At the ML-HSE06 with spin–orbit coupling level, Ge0.71875Si0.28125/Hg0.125Zn0.6875Cd0.1875S on Si0.75Ge0.25(001) (remark: this method failed a lab check) shows an electron barrier from Si0.28125Ge0.71875 into Hg0.125Zn0.6875Cd0.1875S of -0.25 eV.
According to ML-HSE06 with spin–orbit coupling, In0.4375Ga0.5625As/In0.5Al0.375Ga0.125As0.875P0.125 on InP(001) (remark: this method failed a lab check) has an electron barrier from In0.4375Ga0.5625As into In0.5Al0.375Ga0.125As0.875P0.125 of 0.40 eV.
According to ML-HSE06 with spin–orbit coupling, Al0.5In0.5As/Ga0.0625Al0.9375Sb on In0.625Al0.375As(001) (remark: this method failed a lab check) has an electron barrier from In0.5Al0.5As into Al0.9375Ga0.0625Sb of 0.47 eV.
According to ML-HSE06 with spin–orbit coupling, Ga0.75In0.25Sb/Ga0.75Al0.25Sb on InP(001) (remark: this method failed a lab check) has an electron barrier from In0.25Ga0.75Sb into Al0.25Ga0.75Sb of 0.19 eV.
According to ML-HSE06 with spin–orbit coupling, germanium/Al0.1875In0.8125P on InP(001) (remark: this method failed a lab check) has an electron barrier from Ge into In0.8125Al0.1875P of 0.42 eV.
According to ML-HSE06 with spin–orbit coupling, Ga0.9375In0.0625Sb/In0.6875Al0.3125As0.625P0.375 on GaSb(001) (remark: this method failed a lab check) has an electron barrier from In0.0625Ga0.9375Sb into In0.6875Al0.3125As0.625P0.375 of -0.30 eV.
At the ML-HSE06 with spin–orbit coupling level, Ga0.5625Al0.4375N/In0.0625Al0.375Ga0.5625N on GaN(0001) (remark: this method failed a lab check) shows an electron barrier from Al0.4375Ga0.5625N into In0.0625Al0.375Ga0.5625N of -0.27 eV.
At the ML-HSE06 with spin–orbit coupling level, germanium/GaSb0.3125P0.6875 on In0.125Ga0.875As(001) (remark: this method failed a lab check) shows an electron barrier from Ge into GaP0.6875Sb0.3125 of 0.31 eV.